README: all listed values are machine-learned estimates of what the stated method would give and should not be cited as calculations or measurements. Some random noise has been added.

Surrogate HSE puts the complex binding energy for neutral pair from neutral constituents (positive = bound) for the Cl-Mo pair (ClO–MoAl) in theta-alumina at 0.47 eV.
Applied to a complex of a selenium atom occupying an oxygen lattice site and a tungsten atom occupying a titanium lattice site in rutile (TiO₂), surrogate HSE gives the complex binding energy (energy cost of separating the pair) for neutral defects as 0.1 eV.
The entry for a Ni–Bi defect pair (Niᵢ–Bi_As) in cubic GaAs records the surrogate HSE binding energy (> 0 is attractive) for neutral defects as -0.02 eV.
For a defect pair of a Zr interstitial and Y replacing Ga in gallium monophosphide, we find the surrogate HSE binding energy (positive if they attract) (between neutral defects) to be 0.91 eV.
Modelling a pair made of a vanadium interstitial and a W substitutional on Hf in hafnium(IV) oxide (Pca21) with surrogate HSE, one finds that the complex binding energy (> 0 is attractive) for neutral pair from neutral constituents is 4.6 eV.
Surrogate HSE puts the association energy (neutral pair from neutral constituents, energy cost of separating the pair) for the Ta_{Hf}–Se_{O} center in monoclinic hafnium(IV) oxide (P21/c, no. 14) at -0.18 eV.
[surrogate HSE] The Eb for neutral pair from neutral constituents (> 0 is attractive) for a vacancy of As next to In on Al's site in zinc-blende AlAs (F-43m) is 0.88 eV.
The surrogate HSE prediction for the binding energy (positive if they attract) (between neutral defects) of the Sr_Si–O_N center in β-trisilicon tetranitride is 5.6 eV.
At the surrogate HSE level, the binding energy (positive if they attract) (between neutral defects) for Zr(i)–O(Te) in cubic zinc telluride is about 0.98 eV.
